Estimates, from a fitted model

# ML-estimated band gap [eV]; ML-estimated bulk modulus K [GPa]; ML-estimated formation enthalpy per atom [eV/atom]
Cd3Si2 is 0.61, 64, 0.08
Cd₂ZnS₃ (Cmc2₁) is 2.7, 65, -0.8
Ga₃S₈Tl₄Y is 2.4, 33.5, -0.9
Ag₇GeS₅Br is 1.4, 48.7, -0.26
TiSO is 1.2, 90, -2.3
BaTbAgSe₃ is 2.1, 48.4, -1.7
SrGa₂SnS₆ (P1) is 2.8, 38.7, -1.1
RbSnPS5 is 2.6, 18.6, -0.72